A fitted model's guesses for real and hypothetical materials (not simulated directly):

compound; space group; case; method; VBM depth below vacuum [eV]
ZnAl2Se2S2; C2; (11-1)-oriented surface, from the bulk band edges; ML-DFT (r2SCAN); 6.89
CaCdHfS4; P4_122; (001)-oriented surface, from the bulk band edges; ML-hybrid DFT (HSE06); 6.24
SiB4CO6; F-43m; (110)-oriented surface, from the bulk band edges; ML-DFT (r2SCAN); 7.57
CaYCuS3; Pnma; (011)-oriented surface, from the bulk band edges; ML-DFT (r2SCAN); 5.65
Cs4GaAlSb4; Pnma; (021) surface, from the bulk band edges; ML-hybrid DFT (HSE06); 3.13
Ba5CaO6; C2/m; (11-2) surface, from the bulk band edges; ML-DFT (r2SCAN); 3.26
LaInSnPbS7; P-3m1; (01-13)-oriented surface, from the bulk band edges; ML-hybrid DFT (HSE06); 6.65
TlBiW6Se2S14; P63/mmc; (10-12) surface, from the bulk band edges; ML-hybrid DFT (HSE06); 5.53
Sr2Al2O2Se3; C2/m; (110)-oriented surface, from the bulk band edges; ML-DFT (r2SCAN); 5.50
Y3Al5O12; Pm; (10-3) surface, from the bulk band edges; ML-DFT (r2SCAN); 7.02
Cs2Rb2AgPoI9; Pccm; (010)-oriented surface, from the bulk band edges; ML-hybrid DFT (HSE06); 5.90
C8H10K2Sb2Zn; C2/c; (100)-oriented surface, from the bulk band edges; ML-r2SCAN+rVV10; 4.02